compound; space group; theory; energy of formation [eV/atom]
monoclinic silver aluminum telluride AgAlTe2; C2/c; ML-r2SCAN+rVV10; -0.34
rhombohedral Ho2SiBr2; R-3m; ML-r2SCAN+D4; -1.62